Formula & Space group & Method & Elastic constant (C33) [GPa] \\
\hline
tetragonal Sr$_{2}$TaAs$_{3}$ & P4/mmm, tetragonal & ML-r²SCAN+rVV10 & 102 \\
orthorhombic Ti$_{2}$InSiAuN & Cmm2, orthorhombic & ML-r2SCAN & 238 \\
monoclinic Ca$_{2}$Ag$_{2}$Ga & C2/m, monoclinic & ML-r2SCAN & 69 \\
rhombohedral Li$_{2}$(OH)$_{3}$Cl & R3m, rhombohedral & ML-r²SCAN+rVV10 & 52 \\
SrCrCoN2 & I-4m2 & ML-r2SCAN & 143 \\
triclinic LaVN$_{3}$ & P$\bar{1}$, triclinic & ML-r2SCAN & 210 \\
orthorhombic CaAuAlO$_{4}$ & P2$_{1}$2$_{1}$2$_{1}$, orthorhombic & ML-r2SCAN & 189 \\
rhombohedral CsSrZr$_{6}$Mn$_{6}$Pb$_{12}$ & R$\bar{3}$m, rhombohedral & ML-r2SCAN & 74 \\
tetragonal Tb$_{5}$Au$_{2}$Sb & I4/mcm, tetragonal & ML-r2SCAN & 89 \\
orthorhombic Na$_{2}$Li$_{4}$Fe$_{6}$O$_{9}$ & Pmn2$_{1}$, orthorhombic & ML-r²SCAN+U & 164 \\
monoclinic Zn$_{4}$SnTiO$_{8}$ & C2/m, monoclinic & ML-r2SCAN & 251 \\
tetragonal Sr$_{3}$RuO$_{5}$ & P4/mbm, tetragonal & ML-r2SCAN & 205 \\